Output of a DFT surrogate for materials that may not exist (not first-principles results):

Within ML-r2SCAN+rVV10, the Na2MgHfS4(101) surface (space group P2/m) is found to have a valence band maximum below the vacuum level of 5.3 eV.

Within ML-DFT (r2SCAN), the nitrosonium hexafluorophosphate(100) surface (space group P21) is found to have a valence band maximum below the vacuum level of 9.8 eV.

the Ra2NiF6(211) surface (space group I4/mmm) was studied in ML-r2SCAN+U, where its valence band maximum below the vacuum level equals 6.6 eV.

The (001) surface of Ag2RbTeCl (space group Imma) was studied in ML-DFT (r2SCAN), where its valence band maximum below the vacuum level equals 4.3 eV.

Within ML-DFT (r2SCAN), the NaAg3Ru2(SO4)6(-111) surface (space group P-1) is found to have a valence band maximum below the vacuum level of 6.6 eV.

Within ML-DFT (r2SCAN), the lanthanum tungsten nitride(11-20) surface (space group R3c) is found to have a valence band maximum below the vacuum level of 5.4 eV.

The (110) surface of Na4Al3HGe3O12 (space group P-43n) was studied in ML-DFT (r2SCAN), where its valence band maximum below the vacuum level equals 5.4 eV.

the LiCd2GaTe4(102) surface (space group I-42m) was studied in ML-r2SCAN+rVV10, where its valence band maximum below the vacuum level equals 5.6 eV.